Machine-learning estimates, not calculations

estimated r2SCAN+rVV10 predicts that Fm-3m InTe(111) on P4/nmm BaHBr(001) (remark: this method failed a lab check: work of separation) has a work of separation of 0.2 J/m^2.

estimated r2SCAN+rVV10 predicts that Ti3Ge(101) with a Hf2S(10-10) overlayer has a work of separation of 3.2 J/m^2.

estimated r2SCAN+rVV10 predicts that Cmc21 Si2N2O(110) on P63mc AlN(0001)A has a work of separation of 2.5 J/m^2.

estimated r2SCAN+rVV10 predicts that CsS(010) with a MgCu2(111) overlayer (remark: this method failed a lab check: work of separation) has a work of separation of 0.9 J/m^2.

estimated r2SCAN+rVV10 gives Nb3Pt(110) with a HfB12(110) overlayer a work of separation of 6 J/m^2.

estimated r2SCAN+rVV10 predicts that ThNi2(10-11) with a ScS(100) overlayer has a work of separation of 1.4 J/m^2.

estimated r2SCAN+rVV10 predicts that LiI(110) with a PrH2(111) overlayer (remark: this method failed a lab check: work of separation) has a work of separation of 0.4 J/m^2.

estimated r2SCAN+rVV10 gives Ba4As2O(001) with a B(01-12) overlayer a work of separation of 1.9 J/m^2.

estimated r2SCAN+rVV10 predicts that SrGa4(112) with a CoPt(001) overlayer has a work of separation of 3.5 J/m^2.

estimated r2SCAN+rVV10 gives CsCuO(110) with a Hf2N2S(0001) overlayer a work of separation of 0.4 J/m^2.

estimated r2SCAN+rVV10 gives CaSb2O6(11-20) with an YbHg(111) overlayer (remark: this method failed a lab check: work of separation) a work of separation of 2.8 J/m^2.

estimated r2SCAN+rVV10 gives P63mc InN(11-20) on I4/mmm Ba3In2O6(001) a work of separation of 1.9 J/m^2.